Estimated by a model fitted to DFT

1. quartz (SiO$_{2}$) [P3$_{2}$21, no. 154], Zn–F defect pair (Zn$_{\mathrm{Si}}$–F$_{\mathrm{i}}$): estimated HSE06 (remark: shallow levels aren't counted) (-2/-3) defect level above the top of the valence band 4.24 eV
2. monoclinic HfO$_{2}$ [P2$_{1}$/c, no. 14], Na–Na defect pair (Na$_{\mathrm{Hf}}$–Na$_{\mathrm{Hf}}$): ML-predicted HSE06 (remark: shallow levels aren't counted) (+1/0) defect level above the top of the valence band 0.42 eV
3. 4H-SiC [P63mc], N on Si's site next to interstitial H: ML-HSE06 (remark: shallow levels aren't counted) (0/-1) defect level above the top of the valence band 2.93 eV
4. rhombohedral AlLaO$_{3}$ [R-3c, no. 167], Zn–Na defect pair (Zn$_{\mathrm{La}}$–Na$_{\mathrm{i}}$): ML-estimated HSE06 (remark: shallow levels aren't counted) (+1/0) defect level above the top of the valence band 0.48 eV
5. corundum (Al$_{2}$O$_{3}$), Re–Fe defect pair (Re$_{\mathrm{Al}}$–Fe$_{\mathrm{i}}$): surrogate HSE06 (remark: shallow levels aren't counted) (+1/0) defect level above the top of the valence band 4.85 eV
6. fluorite CaF$_{2}$, La–S defect pair (La$_{\mathrm{Ca}}$–S$_{\mathrm{F}}$): ML-estimated HSE06 (remark: shallow levels aren't counted) (+4/+2) defect level above the top of the valence band 1.96 eV
7. bixbyite In2O3 [Ia-3], Fe on In's site next to interstitial C: ML-HSE06 (remark: shallow levels aren't counted) (+3/+1) defect level above the top of the valence band 2.14 eV
8. monoclinic ZrO$_{2}$, B–In defect pair (B$_{\mathrm{Zr}}$–In$_{\mathrm{Zr}}$): ML-estimated HSE06 (remark: shallow levels aren't counted) (0/-2) defect level above the top of the valence band 1.37 eV
9. ZB GaAs, B–Be defect pair (B$_{\mathrm{Ga}}$–Be$_{\mathrm{i}}$): surrogate HSE06 (remark: shallow levels aren't counted) (+2/0) defect level above the top of the valence band 0.78 eV
10. 2H-AlN, Nb–O defect pair (Nb$_{\mathrm{Al}}$–O$_{\mathrm{i}}$): ML-HSE06 (remark: shallow levels aren't counted) (0/-1) defect level above the top of the valence band 4.24 eV
11. cubic Sc2O3 [Ia-3], Te on O's site next to Zr on Sc's site: ML-predicted HSE06 (remark: shallow levels aren't counted) (+1/-1) defect level above the top of the valence band 4.89 eV
12. monoclinic Ga$_{2}$O$_{3}$, Cl–Sr defect pair (Cl$_{\mathrm{O}}$–Sr$_{\mathrm{Ga}}$): surrogate HSE06 (remark: shallow levels aren't counted) (+2/+1) defect level above the top of the valence band 0.43 eV
13. molybdenite (MoS$_{2}$) [P6$_{3}$/mmc, no. 194], vacant S site paired with interstitial vanadium: ML-estimated HSE06 (remark: shallow levels aren't counted) (0/-1) defect level above the top of the valence band 1.4 eV
14. 2H-WSe$_{2}$, C–Cl defect pair (C$_{\mathrm{Se}}$–Cl$_{\mathrm{Se}}$): surrogate HSE06 (remark: shallow levels aren't counted) (+1/0) defect level above the top of the valence band 0 eV
15. wurtzite GaN [P6$_{3}$mc, no. 186], As–Cd defect pair (As$_{\mathrm{Ga}}$–Cd$_{\mathrm{Ga}}$): estimated HSE06 (remark: shallow levels aren't counted) (+1/-1) defect level above the top of the valence band 2.94 eV
16. zircon-type ZrSiO$_{4}$, Cd–Li defect pair (Cd$_{\mathrm{Si}}$–Li$_{\mathrm{Si}}$): estimated HSE06 (remark: shallow levels aren't counted) (+2/+1) defect level above the top of the valence band 0.06 eV
17. 2H-WS$_{2}$, Li–Li defect pair (Li$_{\mathrm{W}}$–Li$_{\mathrm{i}}$): ML-HSE06 (remark: shallow levels aren't counted) (-1/-2) defect level above the top of the valence band 0.47 eV
18. β-Si$_{3}$N$_{4}$, Al–Fe defect pair (Al$_{\mathrm{Si}}$–Fe$_{\mathrm{Si}}$): ML-HSE06 (remark: shallow levels aren't counted) (0/-1) defect level above the top of the valence band 0.95 eV
19. ZrHfO$_{4}$ [Pc, no. 7], As–Ba defect pair (As$_{\mathrm{O}}$–Ba$_{\mathrm{Zr}}$), ordered alloy: ML-predicted HSE06 (remark: shallow levels aren't counted) (+1/-1) defect level above the top of the valence band 2.61 eV
20. zinc-blende GaP, Nb–Cu defect pair (Nb$_{\mathrm{Ga}}$–Cu$_{\mathrm{i}}$): ML-HSE06 (remark: shallow levels aren't counted) (+3/+2) defect level above the top of the valence band 0.19 eV
21. rutile GeO$_{2}$ [P4$_{2}$/mnm, no. 136], Cd–S defect pair (Cd$_{\mathrm{Ge}}$–S$_{\mathrm{O}}$): estimated HSE06 (remark: shallow levels aren't counted) (0/-1) defect level above the top of the valence band 1.83 eV
22. cubic Y2O3 [Ia-3], interstitial H next to interstitial H: surrogate HSE06 (remark: shallow levels aren't counted) (0/-2) defect level above the top of the valence band 4.08 eV
23. anatase TiO$_{2}$ [I4$_{1}$/amd, no. 141], Be–S defect pair (Be$_{\mathrm{Ti}}$–S$_{\mathrm{O}}$): ML-HSE06 (remark: shallow levels aren't counted) (+2/0) defect level above the top of the valence band 2.49 eV
24. zincite (ZnO), F–Na defect pair (F$_{\mathrm{i}}$–Na$_{\mathrm{i}}$): estimated HSE06 (remark: shallow levels aren't counted) (+1/0) defect level above the top of the valence band 0.18 eV